Estimated by a model fitted to DFT

monoclinic hafnium oxide, complex of the nitrogen interstitial and a lutetium-on-hafnium substitution | surrogate DFT-HSE06 | pair binding energy ((Lu_Hf–N_i) (q = -1) formed from Lu_Hf (q = -1) + N_i (q = 0), positive if bound): 0.23 eV
C (Fd-3m), Mg on C's site next to interstitial Fe | ML-estimated DFT-HSE06 | pair binding energy ((Mg_C–Fe_i) (q = +1) formed from Mg_C (q = 0) + Fe_i (q = +1), positive if bound): 3.9 eV
wurtzite zinc oxide (P6_3mc), complex of the copper interstitial and an iron-on-zinc substitution | estimated DFT-HSE06 | pair binding energy (E_F at the CBM, positive if bound): 0.3 eV
beta-gallium oxide (C2/m), complex of a tantalum-on-gallium substitution and a fluorine-on-oxygen substitution | estimated DFT-HSE06 | pair binding energy ((F_O–Ta_Ga) (q = +2) formed from F_O (q = +1) + Ta_Ga (q = +1), positive if bound): -0.56 eV
3C-silicon carbide, complex of a vanadium-on-silicon substitution and an aluminum-on-silicon substitution | surrogate DFT-HSE06 | pair binding energy ((Al_Si–vanadium_Si) (q = -1) formed from Al_Si (q = -1) + vanadium_Si (q = 0), positive if bound): 0.1 eV
ordered Hf0.5Zr0.5O2 (Pc), complex of the copper interstitial and an iron-on-zirconium substitution, long-range-ordered alloy | ML-predicted DFT-HSE06 | pair binding energy ((Fe_Zr–Cu_i) (q = 0) formed from Fe_Zr (q = -1) + Cu_i (q = +1), positive if bound): 0.73 eV
h-boron nitride, complex of a rhenium-on-boron substitution and an oxygen-on-nitrogen substitution | surrogate DFT-HSE06 | pair binding energy ((O_N–Re_B) (q = +3) formed from O_N (q = +1) + Re_B (q = +2), positive if bound): -2.05 eV
rhombohedral lanthanum aluminate, complex of a germanium-on-lanthanum substitution and an iron-on-lanthanum substitution | ML-DFT-HSE06 | pair binding energy (E_F at midgap, positive if bound): 0.48 eV
quartz (silica) (P3_221), complex of the copper interstitial and a beryllium-on-silicon substitution | estimated DFT-HSE06 | pair binding energy ((Be_Si–Cu_i) (q = -3) formed from Be_Si (q = -2) + Cu_i (q = -1), positive if bound): -0.51 eV
calcium fluoride (CaF2) (Fm-3m), complex of a missing fluorine atom and an aluminum-on-calcium substitution | ML-predicted DFT-HSE06 | pair binding energy ((Al_Ca–v_F) (q = +1) formed from Al_Ca (q = +1) + v_F (q = 0), positive if bound): 0.47 eV
periclase (magnesium oxide), complex of the manganese interstitial and the beryllium interstitial | ML-estimated DFT-HSE06 | pair binding energy (E_F at the VBM, positive if bound): -2.3 eV
θ-Al2O3 (C2/m), Sr on Al's site next to interstitial Al | ML-DFT-HSE06 | pair binding energy ((Sr_Al–Al_i) (q = +2) formed from Sr_Al (q = -1) + Al_i (q = +3), positive if bound): 2.5 eV
hexagonal lanthanum oxide (P-3m1), complex of a strontium-on-lanthanum substitution and a fluorine-on-oxygen substitution | ML-predicted DFT-HSE06 | pair binding energy (E_F at the CBM, positive if bound): 0.09 eV
beta-silicon nitride, complex of a sulfur-on-nitrogen substitution and a boron-on-silicon substitution | ML-predicted DFT-HSE06 | pair binding energy ((B_Si–S_N) (q = -2) formed from B_Si (q = -1) + S_N (q = -1), positive if bound): 0.28 eV
zinc-blende InP (F-43m), Cl on P's site next to N on P's site | estimated DFT-HSE06 | pair binding energy ((Cl_P–N_P) (q = 0) formed from Cl_P (q = 0) + N_P (q = 0), positive if bound): 0.27 eV
2H-WSe2 (P63/mmc), N on Se's site next to Sc on W's site | ML-DFT-HSE06 | pair binding energy ((N_Se–Sc_W) (q = 0) formed from N_Se (q = 0) + Sc_W (q = 0), positive if bound): 0.67 eV
cubic indium oxide, complex of a calcium-on-indium substitution and an aluminum-on-indium substitution | ML-predicted DFT-HSE06 | pair binding energy ((Al_In–Ca_In) (q = +2) formed from Al_In (q = +1) + Ca_In (q = +1), positive if bound): 0.31 eV
wurtzite GaN (P63mc), vacancy of N next to interstitial F | ML-DFT-HSE06 | pair binding energy ((v_N–F_i) (q = 0) formed from v_N (q = +1) + F_i (q = -1), positive if bound): 1.72 eV
diamond cubic silicon, complex of the potassium interstitial and a sulfur substitutional | surrogate DFT-HSE06 | pair binding energy (E_F at the CBM, positive if bound): 0.8 eV
cubic Sc2O3 (Ia-3), Mn on Sc's site next to interstitial H | ML-estimated DFT-HSE06 | pair binding energy (E_F at midgap, positive if bound): 0.6 eV
ZB gallium arsenide, complex of a sulfur-on-arsenic substitution and a fluorine-on-arsenic substitution | ML-predicted DFT-HSE06 | pair binding energy (neutral pair from neutral constituents, positive if bound): 0.55 eV
2H-tungsten disulfide (P6_3/mmc), complex of the fluorine interstitial and a missing sulfur atom | surrogate DFT-HSE06 | pair binding energy (E_F at the CBM, positive if bound): 0.37 eV
diamond-cubic germanium (Fd-3m), complex of the copper interstitial and the chromium interstitial | ML-estimated DFT-HSE06 | pair binding energy (neutral pair from neutral constituents, positive if bound): 0.49 eV
m-zirconia, complex of a titanium-on-zirconium substitution and an arsenic-on-oxygen substitution | ML-DFT-HSE06 | pair binding energy (Fermi level at the host's own trapped hole's level, positive if bound): 0.85 eV